Estimated by a model fitted to DFT

ML-estimated HSE06 gives interstitial N paired with a C-on-O substitution (N_i–C_O) in beta-Ga2O3 a complex binding energy (C_O (q = 0) + N_i (q = -1) → (C_O–N_i) (q = -1), positive if bound) of 1.28 eV. ML-estimated HSE06 predicts that interstitial Mn paired with a Ti-on-Zn substitution (Mn_i–Ti_Zn) in zincblende ZnTe has a complex binding energy (neutral pair from neutral constituents, positive if bound) of 0.44 eV. ML-estimated HSE06 gives a Sc-on-Si substitution paired with a C-on-Si substitution (ScSi–CSi) in α-quartz SiO2 in P3221 a complex binding energy (C_Si (q = 0) + Sc_Si (q = -1) → (C_Si–Sc_Si) (q = -1), positive if bound) of 0.73 eV. estimated HSE06 predicts that interstitial vanadium paired with a Cd-on-Ce substitution in ceria (CeO2) has a complex binding energy (Cd_Ce (q = -2) + vanadium_i (q = +1) → (Cd_Ce–vanadium_i) (q = -1), positive if bound) of 1.25 eV. surrogate HSE06 gives a Li-on-Zn substitution paired with a K-on-In substitution (LiZn–KIn) in monoclinic InGaZnO4 (indium gallium zinc oxide) in P2/m (ordered arrangement of the alloy atoms) a complex binding energy (neutral pair from neutral constituents, positive if bound) of 0.75 eV. surrogate HSE06 gives a Se-on-S substitution paired with a Mg-on-Mo substitution (SeS–MgMo) in 2H-MoS2 in P63/mmc a complex binding energy (Mg_Mo (q = -2) + Se_S (q = 0) → (Mg_Mo–Se_S) (q = -2), positive if bound) of 0.06 eV. ML-predicted HSE06 predicts that B on N's site next to Ti on B's site in h-BN in P63/mmc has a complex binding energy (Fermi energy at the valence band edge, positive if bound) of 0.71 eV. ML-predicted HSE06 predicts that antisite Si on the Hf sublattice paired with a Mg-on-Si substitution (SiHf–MgSi) in zircon-type HfSiO4 has a complex binding energy (Mg_Si (q = -2) + Si_Hf (q = 0) → (Mg_Si–Si_Hf) (q = -2), positive if bound) of 0.97 eV. estimated HSE06 gives S on O's site next to interstitial Fe in alpha-SnO in P4/nmm a complex binding energy (S_O (q = 0) + Fe_i (q = +2) → (S_O–Fe_i) (q = +2), positive if bound) of 0.14 eV. surrogate HSE06 gives interstitial Cu paired with a Lu-on-Hf substitution (Cu_i–Lu_Hf) in ferroelectric orthorhombic HfO2 a complex binding energy (Lu_Hf (q = -1) + Cu_i (q = +1) → (Lu_Hf–Cu_i) (q = 0), positive if bound) of 0.31 eV. ML-estimated HSE06 gives interstitial N paired with a Pt-on-C substitution (N_i–Pt_C) in 4H-SiC in P63mc a complex binding energy (Pt_C (q = +1) + N_i (q = +1) → (Pt_C–N_i) (q = +2), positive if bound) of 1.41 eV. estimated HSE06 predicts that interstitial C paired with a Ga-on-Mg substitution (C_i–Ga_Mg) in rocksalt MgO has a complex binding energy (Ga_Mg (q = +1) + C_i (q = +4) → (Ga_Mg–C_i) (q = +5), positive if bound) of -1.5 eV. estimated HSE06 predicts that a Sc-on-Ge substitution paired with a Sb-on-Si substitution (ScGe–SbSi) in zincblende Si0.5Ge0.5 (ordered arrangement of the alloy atoms) has a complex binding energy (Fermi energy at mid-gap, positive if bound) of 0.64 eV. ML-predicted HSE06 gives a Hf-on-Ga substitution paired with antisite Ga on the As sublattice (HfGa–GaAs) in zincblende GaAs in F-43m a complex binding energy (neutral pair from neutral constituents, positive if bound) of 1.53 eV. estimated HSE06 predicts that Si on Al's site next to interstitial Li in alpha-Al2O3 in R-3c has a complex binding energy (Si_Al (q = -1) + Li_i (q = -1) → (Si_Al–Li_i) (q = -2), positive if bound) of 2.24 eV. ML-estimated HSE06 predicts that a Si-on-Zn substitution paired with an As-on-Zn substitution (SiZn–AsZn) in zincblende ZnS has a complex binding energy (As_Zn (q = -1) + Si_Zn (q = 0) → (As_Zn–Si_Zn) (q = -1), positive if bound) of 0.58 eV. surrogate HSE06 gives interstitial F paired with a vacant O site (F_i–Va_O) in monoclinic ZrO2 in P21/c a complex binding energy (Va_O (q = 0) + F_i (q = -1) → (Va_O–F_i) (q = -1), positive if bound) of 0.75 eV. ML-estimated HSE06 gives K on Si's site next to interstitial H in diamond cubic Si in Fd-3m a complex binding energy (K_Si (q = +1) + H_i (q = +1) → (K_Si–H_i) (q = +2), positive if bound) of 1.08 eV. ML-estimated HSE06 gives Mn on Al's site next to Re on Al's site in wurtzite AlN in P63mc a complex binding energy (Mn_Al (q = +1) + Re_Al (q = +2) → (Mn_Al–Re_Al) (q = +3), positive if bound) of -0.54 eV. ML-estimated HSE06 gives O at a substitutional site paired with As at a substitutional site (OGe–AsGe) in Ge-I a complex binding energy (Fermi energy at mid-gap, positive if bound) of 1.05 eV. ML-HSE06 predicts that S on N's site next to Ta on Si's site in β-Si3N4 in P63/m has a complex binding energy (S_N (q = +1) + Ta_Si (q = 0) → (S_N–Ta_Si) (q = +1), positive if bound) of 0.58 eV. ML-HSE06 gives F on O's site next to interstitial Fe in rutile GeO2 in P42/mnm a complex binding energy (F_O (q = +1) + Fe_i (q = +3) → (F_O–Fe_i) (q = +4), positive if bound) of -1.14 eV. ML-estimated HSE06 predicts that interstitial Mn paired with a vacant Ti site (Mn_i–Va_Ti) in rutile TiO2 in P42/mnm has a complex binding energy (Va_Ti (q = -4) + Mn_i (q = +3) → (Va_Ti–Mn_i) (q = -1), positive if bound) of 2.08 eV. estimated HSE06 gives a Si-on-Hf substitution paired with a Ge-on-Zr substitution (SiHf–GeZr) in monoclinic ordered Hf0.5Zr0.5O2 in Pc (ordered arrangement of the alloy atoms) a complex binding energy (Ge_Zr (q = 0) + Si_Hf (q = +1) → (Ge_Zr–Si_Hf) (q = +1), positive if bound) of 0.53 eV.